At the ML-DFT (r2SCAN) level, Cs4Ba4NiSn3Ge3Pd in I-4 shows a r2SCAN electronic dielectric constant of 11.

According to ML-PBE0, YKSO in P-1 has an electronic dielectric constant of 3.6.